Machine-learning estimates, not calculations

Compound & Functional & Work of separation (WoS) [J m-2] \\
\hline
iridium trifluoride (10$\bar{1}$1)/ZnO$_{2}$H$_{2}$(101) stack & ML-predicted r2SCAN+rVV10 & 1.3 \\